Surrogate-model predictions for possibly hypothetical materials.

Calculations on InZr2Ge2 [P-4m2] with ML-r²SCAN yield a volume of 20.0 Å³/atom.
With ML-r²SCAN+rVV10 shifted to the HSE06 gap, we obtain for C30H16As4 [P-1] a direct absorption at 589 nm of 0.0 per μm.
Calculations on Ca2CdSb2 [Cmc21] with ML-r²SCAN+rVV10 and r²SCAN yield a largest thickness coupling k2 of 17.16 %.
With ML-r²SCAN+rVV10, we obtain for TlCsSe [P3m1] a volume of 38.8 Å³/atom.
Calculations on RhPtZn4 [P4/mmm] with ML-r²SCAN yield an elastic constant (C12) of 123 GPa.
With ML-r²SCAN+rVV10 shifted to the HSE06 gap, we obtain for Mo3WSe4S4 [P-6m2] a birefringence at 589 nm of 1.36.
Calculations on CaNiSb [Pnma] with ML-r²SCAN yield an elastic constant (C13) of 45 GPa.
With ML-r²SCAN, we obtain for Ta3Rh2Ni [Cmmm] an interband ε2 (1.25 eV) of 30.7.